{"formula": "MgZr12Al3", "sg": "Cmc2_1", "xc": "ML-r²SCAN", "reflectance (650 nm) [%]": 58.6}
{"formula": "Sr2Cu2Pb", "sg": "P4/mbm", "xc": "ML-r²SCAN", "reflectance (650 nm) [%]": 57.4}
{"formula": "CaLaZnIn", "sg": "P4mm", "xc": "ML-r²SCAN", "reflectance (650 nm) [%]": 59.2}
{"formula": "La2Cu4Sn3Ag", "sg": "P-4m2", "xc": "ML-r²SCAN", "reflectance (650 nm) [%]": 51.7}
{"formula": "La2Pd2Al", "sg": "Cmc2_1", "xc": "ML-r²SCAN", "reflectance (650 nm) [%]": 58.9}
{"formula": "Mg4Pt3Au", "sg": "R-3m", "xc": "ML-r²SCAN", "reflectance (650 nm) [%]": 73.2}
{"formula": "BaSrAuSi", "sg": "R3m", "xc": "ML-r²SCAN+rVV10", "reflectance (650 nm) [%]": 50.3}
{"formula": "Mg6In2Ag5Pt", "sg": "P4/mmm", "xc": "ML-r²SCAN", "reflectance (650 nm) [%]": 79.1}
{"formula": "Sr2Ca3Pt4", "sg": "P2_1/c", "xc": "ML-r²SCAN", "reflectance (650 nm) [%]": 49.0}
{"formula": "Sc6BIn2", "sg": "Fm-3m", "xc": "ML-r²SCAN", "reflectance (650 nm) [%]": 53.5}
{"formula": "Sr3Mg2Au4", "sg": "C2/m", "xc": "ML-r²SCAN", "reflectance (650 nm) [%]": 65.2}
{"formula": "Pd8Se7Br8Cl", "sg": "P3m1", "xc": "ML-r²SCAN+rVV10", "reflectance (650 nm) [%]": 43.9}
{"formula": "YSc2Zn", "sg": "Cmcm", "xc": "ML-r²SCAN", "reflectance (650 nm) [%]": 54.6}
{"formula": "LaPd2Ga5", "sg": "Immm", "xc": "ML-r²SCAN", "reflectance (650 nm) [%]": 62.4}
{"formula": "ZrPt3O4", "sg": "P6_3/m", "xc": "ML-r²SCAN", "reflectance (650 nm) [%]": 36.1}
{"formula": "Ga4HoRh5", "sg": "P4/mmm", "xc": "ML-r²SCAN", "reflectance (650 nm) [%]": 49.3}
{"formula": "BaNi2Sn", "sg": "Pmmn", "xc": "ML-r²SCAN", "reflectance (650 nm) [%]": 53.2}
{"formula": "Ba2AgNi6Ga", "sg": "R-3m", "xc": "ML-r²SCAN", "reflectance (650 nm) [%]": 57.1}
{"formula": "VHg5B2F13", "sg": "P-31m", "xc": "ML-r²SCAN+rVV10", "reflectance (650 nm) [%]": 51.5}
{"formula": "Ga14AlGe", "sg": "P4/mmm", "xc": "ML-r²SCAN", "reflectance (650 nm) [%]": 91.9}
{"formula": "Ca4YIn6Cu9P6", "sg": "Amm2", "xc": "ML-r²SCAN", "reflectance (650 nm) [%]": 48.4}
{"formula": "ditungsten nitride", "sg": "Pbcn", "xc": "ML-r²SCAN", "reflectance (650 nm) [%]": 53.9}
{"formula": "Zn6Ti5", "sg": "C2/m", "xc": "ML-r²SCAN", "reflectance (650 nm) [%]": 57.0}
{"formula": "La2Pt3Si", "sg": "Fmmm", "xc": "ML-r²SCAN", "reflectance (650 nm) [%]": 56.3}
{"formula": "Mg6Ge5", "sg": "Immm", "xc": "ML-r²SCAN", "reflectance (650 nm) [%]": 56.8}
{"formula": "PdAu5Zn6", "sg": "Cmmm", "xc": "ML-r²SCAN", "reflectance (650 nm) [%]": 87.9}
{"formula": "Hf6Os7Zn16", "sg": "Fm-3m", "xc": "ML-r²SCAN", "reflectance (650 nm) [%]": 58.5}
{"formula": "BaSr2La9Zn3", "sg": "R-3m", "xc": "ML-r²SCAN", "reflectance (650 nm) [%]": 65.1}
{"formula": "Sc2InBi", "sg": "Cmcm", "xc": "ML-r²SCAN", "reflectance (650 nm) [%]": 48.8}
{"formula": "FeMo3Pt4", "sg": "I4/mmm", "xc": "ML-r²SCAN", "reflectance (650 nm) [%]": 64.6}
{"formula": "Lu4SnCBi", "sg": "Cmcm", "xc": "ML-r²SCAN", "reflectance (650 nm) [%]": 42.7}
{"formula": "ScZr2Rh3", "sg": "P-4n2", "xc": "ML-r²SCAN", "reflectance (650 nm) [%]": 51.2}